Neural-network predictions for materials that may not exist (not calculations).

ML-hybrid DFT (HSE06) run on Rb2BaAu2SeI8 (P-42c) finished: predicted Eg = 1.36 eV
an ML model of an optimally tuned hybrid run on monoclinic TiLuLaBaO₆ (Pc) finished: predicted Eg = 5.21 eV
ML-hybrid DFT (HSE06) run on AsF5 (Cmc21) finished: predicted Eg = 7.26 eV
ML-GW (G0W0@r²SCAN) run on Ba12Y6Al3Bi2As3S21 (P63/mmc) finished: predicted Eg = 1.38 eV
ML-hybrid DFT (HSE06) run on orthorhombic GaNaSiO₄ (Pna2₁) finished: predicted Eg = 5.87 eV
ML-hybrid DFT (HSE06) run on trigonal AlY₄Cl₈ (P3) finished: predicted Eg = 0.94 eV
ML-hybrid DFT (HSE06) run on orthorhombic Zn₆Y₂Ba₄O₁₃ (Fmmm) finished: predicted Eg = 3.67 eV
ML-hybrid DFT (HSE06) run on MgTeS2 (P21/m) finished: predicted Eg = 0.40 eV
ML-hybrid DFT (HSE06) run on monoclinic Rb₂OHBr (P2₁/m) finished: predicted Eg = 4.97 eV
ML-hybrid DFT (HSE06) run on tetragonal ScKBr₂F₂ (P4/mmm) finished: predicted Eg = 4.87 eV
ML-hybrid DFT (HSE06) run on triclinic NiCu₂Mn₃P₆O₂₄ (P1) finished: predicted Eg = 1.81 eV
ML-evGW0 run on tetragonal Tl₂BeGeAs₄ (I4̄2m) finished: predicted Eg = 0.22 eV
an ML model of an optimally tuned hybrid with spin-orbit coupling run on Ti2Sn3S10 (Cmm2) finished: predicted Eg = 1.44 eV
ML-hybrid DFT (HSE06) run on (O2)Mg2F9 (C2/c) finished: predicted Eg = 2.34 eV
ML-G0W0 with spin-orbit coupling run on Y2Sc2O4(OH)2Se (P63/mmc) finished: predicted Eg = 3.15 eV
ML-hybrid DFT (HSE06) run on orthorhombic AgYSe₂ (Amm2) finished: predicted Eg = 0.87 eV
ML-hybrid DFT (HSE06) run on triclinic Ac₇TiGeW₇O₃₂ (P1) finished: predicted Eg = 1.65 eV
ML-hybrid DFT (HSE06) run on orthorhombic Pr₄As₃Se (Cmmm) (remark: 4f levels left out) finished: predicted Eg = 0.00 eV
ML-hybrid DFT (HSE06) run on triclinic AlFeCu₂O₅ (P1) finished: predicted Eg = 2.60 eV
ML-hybrid DFT (HSE06) run on monoclinic YCa₂BaF₁₁ (P2/c) finished: predicted Eg = 3.10 eV
ML-GW (G0W0@r²SCAN) run on Ba4Sb2WO12 (R3m) finished: predicted Eg = 4.84 eV
ML-hybrid DFT (HSE06) run on orthorhombic Hf₈Fe₄Si₃Ge₈Pd (Pmm2) finished: predicted Eg = 0.00 eV
ML-hybrid DFT (HSE06) run on BaPd4P6 (C2/c) finished: predicted Eg = 0.39 eV
ML-G0W0 with spin-orbit coupling run on YGa3S6 (C2) finished: predicted Eg = 3.55 eV
ML-hybrid DFT (HSE06) run on Ba11Ga12As3F19 (P-3c1) finished: predicted Eg = 0.14 eV
ML-hybrid DFT (HSE06) run on monoclinic Na₂GeSe₂S (C2/m) finished: predicted Eg = 2.70 eV
ML-hybrid DFT (HSE06) run on tetragonal Y₂Fr₆Te₄P₂S₇ (P4) finished: predicted Eg = 1.79 eV
ML-hybrid DFT (HSE06) run on tetragonal Au₅Co₆Al₄Y₂₅ (I4/mcm) finished: predicted Eg = 0.00 eV
ML-hybrid DFT (HSE06) run on hexagonal Cu₃GdO₃ (P6₃/mmc) finished: predicted Eg = 1.97 eV
ML-HSE06+D3 run on InAl4Sb5 (Imm2) finished: predicted Eg = 1.57 eV
ML-PBE0 run on monoclinic W₄Ta₂Er₄TlCsO₂₄ (C2) (remark: 4f levels left out) finished: predicted Eg = 5.30 eV
ML-GW (G0W0@r²SCAN) run on monoclinic BiIrF₇ (P2₁/m) finished: predicted Eg = 2.80 eV